formula  space group  method  interband contribution to ε_2 at 3 eV
orthorhombic GaSr2  Pnma  ML-r²SCAN  5.94
orthorhombic FeCr3Nb4  Pmmm  ML-r²SCAN  26.5
SrZrPd4Ni2  I4mm  ML-r²SCAN  15.1
rhombohedral Ta2Sc3Zr6Y3N16  R-3m  ML-r²SCAN  5.34
YRhGa11  C2/m  ML-r²SCAN  18.2
tetragonal Cu2Ru2Y  I4/mmm  ML-r²SCAN  18.6
Na3Li3SiGe  Pm-3m  ML-r²SCAN  6.96
hexagonal Co3RhSc8  P6_3mc  ML-r²SCAN  16.4
hexagonal Zn4PdBa  P6/mmm  ML-r²SCAN  7.21
tetragonal Pt2AgY3  P4/mmm  ML-r²SCAN  5.19
rhombohedral In2Y5C3  R-3m  ML-r²SCAN  7.09
tetragonal AuZnIr2Fe2Mn2  P-4m2  ML-r²SCAN  17.4
tetragonal Y2Ca5SiO6  I4/mmm  ML-r²SCAN  2.76
rhombohedral Al2La2Se  R-3m  ML-r2SCAN+rVV10  8.9
monoclinic Cu2Ni4Y3  C2/m  ML-r²SCAN  12.1
La3YNi2Ge4  R-3m  ML-r²SCAN  11.2